Estimates, from a fitted model

For each compound: ML-estimated band gap [eV]; ML-estimated formation enthalpy [eV atom⁻¹]
Cd4As2I2.88O0.12: 1.82 -0.45
K2GeSe3: 2.28 -1.01
NaGeAs: 0.89 -0.35
Fe2Si0.92Ge0.08Se4: 0.76 -0.47
CoP2HO7: 3.37 -2.04
manganese cadmium bromide (Mn0.8Cd0.2Br2) (Pnma, orthorhombic): 4.39 -1.18
magnesium zinc tin antimonide (MgZnSn2Sb4): 0.49 -0.16
bismuth lutetium oxide (Bi3LuO6): 2.72 -1.85
ruthenium iridium sulfide (Ru0.2Ir0.8S1.96) (Pa-3, cubic): 0.67 -0.50
Ce2Cl18O53Tl8: 4.10 -0.40
zinc mercury selenide (Zn0.89Hg0.11Se): 1.92 -0.78
Zn0.87Mn0.13Ga2S4: 3.37 -0.98
Eu0.01Sc0.99PO4: 7.06 -3.29
Ca0.08Fe0.92Se: 0.69 -0.49
Eu1.8La0.03Nb15O32: 0.58 -2.89
Tl8Cr2Ge3P6S22: 1.70 -0.44